Estimates for ideal, clean interfaces

the Cu(100) [Fm-3m]/CaMg2N2(10-11) [P-3m1] interface was studied in surrogate r2SCAN+rVV10 (remark: this method failed a lab check: work of separation), where its work of separation equals 1.32 J/m².
the Sc5Si3(10-10) [P6_3/mcm]/CoAl(110) [Pm-3m] interface was studied in surrogate r2SCAN+rVV10, where its work of separation equals 3.68 J/m².
Within surrogate r2SCAN+rVV10, the Mg2Sn(111) [Fm-3m]/ZnSe(110) [F-43m] interface is found to have a work of separation of 0.59 J/m².
the Cu3Al(100) [Pmmn]/CuBr(110) [F-43m] interface was studied in surrogate r2SCAN+rVV10 (remark: this method failed a lab check: work of separation), where its work of separation equals 0.88 J/m².
the ScAl3(111) [Pm-3m]/HoHg(110) [Pm-3m] interface was studied in surrogate r2SCAN+rVV10, where its work of separation equals 2.15 J/m².
Within surrogate r2SCAN+rVV10, Pm-3m TmAu(111) on R-3c Al2O3(0001) (remark: this method failed a lab check: work of separation) is found to have a work of separation of 2.95 J/m².
the LaPb3(100) [Pm-3m]/TiB(001) [Pnma] interface was studied in surrogate r2SCAN+rVV10, where its work of separation equals 2.29 J/m².
Within surrogate r2SCAN+rVV10, the TaB2(10-12) [P6/mmm]/Ni3Si(100) [Pm-3m] interface is found to have a work of separation of 4.95 J/m².
the YAlO3(100) [Pnma]/TbNiSb(110) [F-43m] interface was studied in surrogate r2SCAN+rVV10, where its work of separation equals 1.45 J/m².
the Ti3AlN(110) [Pm-3m]/KDyS2(10-14) [R-3m] interface was studied in surrogate r2SCAN+rVV10 (remark: this method failed a lab check: work of separation), where its work of separation equals 1.79 J/m².
Within surrogate r2SCAN+rVV10, the Na2S5(011) [Pnma]/Sr2ZnN2(001) [I4/mmm] interface is found to have a work of separation of 0.48 J/m².
the LaRh2(111) [Fd-3m]/ThO2(111) [Fm-3m] interface was studied in surrogate r2SCAN+rVV10 (remark: this method failed a lab check: work of separation), where its work of separation equals 1.21 J/m².
the Cu3Au(100) [Pm-3m]/Re(0001) [P6_3/mmc] interface was studied in surrogate r2SCAN+rVV10, where its work of separation equals 4.09 J/m².
the Pd7Se4(010) [P2_12_12]/Nb3Si2(100) [P4/mbm] interface was studied in surrogate r2SCAN+rVV10, where its work of separation equals 3.83 J/m².
Within surrogate r2SCAN+rVV10, the Pt(110) [Fm-3m]/IrP3(110) [Im-3] interface (remark: this method failed a lab check: work of separation) is found to have a work of separation of 4.35 J/m².
the LaInO3(001) [Pnma]/PtP2(110) [Pa-3] interface was studied in surrogate r2SCAN+rVV10, where its work of separation equals 1.63 J/m².
the Nb(110) [Im-3m]/NaInS2(10-11) [R-3m] interface was studied in surrogate r2SCAN+rVV10 (remark: this method failed a lab check: work of separation), where its work of separation equals 2.31 J/m².
I4/mmm BaO2(001) on Aem2 Bi2TeO5(100) was studied in surrogate r2SCAN+rVV10, where its work of separation equals 0.51 J/m².
Within surrogate r2SCAN+rVV10, the Pb(100) [Fm-3m]/Pd(111) [Fm-3m] interface is found to have a work of separation of 2.82 J/m².
Within surrogate r2SCAN+rVV10, the MnSb(10-10) [P6_3/mmc]/PdAs2(110) [Pa-3] interface is found to have a work of separation of 1.69 J/m².
Within surrogate r2SCAN+rVV10, P63/mmc Ta2GaC(0001) on P-3m1 SnS2(0001) (remark: this method failed a lab check: work of separation) is found to have a work of separation of 3.98 J/m².
the NiSi(011) [Pnma]/RbAlF4(100) [P4/mbm] interface was studied in surrogate r2SCAN+rVV10 (remark: this method failed a lab check: work of separation), where its work of separation equals 0.6 J/m².
Within surrogate r2SCAN+rVV10, the LaCd(100) [Pm-3m]/Sb(0001) [R-3m] interface is found to have a work of separation of 1.64 J/m².
Fd-3m NdMg2(100) on Pmmn TaNi3(010) was studied in surrogate r2SCAN+rVV10, where its work of separation equals 3.81 J/m².